Output of a DFT surrogate for materials that may not exist (not simulated directly).

ML-DFT-r2SCAN gives AgAu2Ge2Si3P6 in I-42m an elastic shear modulus of 46.8 GPa.